- Zn26.8Ga12.7In5.9O54.6 glass: ML-r2SCAN+rVV10 (remark: a learned potential made the glass) mass density ρm 5.63 g/cc
- monoclinic Sr6Mn2IrO12 (C2/m, No. 12): ML-r2SCAN+U plasma frequency 1.06 eV
- rhombohedral Y8BSe3S4 (R-3m, No. 166): ML-r2SCAN bulk modulus B0 86 GPa
- tetragonal CaCuZnMnSe4(203) (P4/nmm, No. 129): ML-r2SCAN WF 5.14 eV